Formula & Space group & Theory & Remark & Result \\
\hline
triclinic SrCaH4C14N2O8 & #1 & ML-r2SCAN+rVV10 & - & effective mass of a hole (m*h) 9.4 m₀ \\
trigonal strontium uranium molybdenum oxide Sr12UMo3O24 & #164 & ML-r2SCAN & - & K0 96 GPa \\
a-Y0.55Si0.32Ti0.13O0.936N0.526 & - & ML-r2SCAN & a learned potential made the glass & formation energy per atom (ΔEf) -2.71 eV per atom \\
ferroelectric orthorhombic ZrO2(110)/LiOH(001) interface & - & ML-r2SCAN+rVV10 with HSE06 band edges & - & valence-band edge of ZrO2 above that of LiOH 1.41 eV \\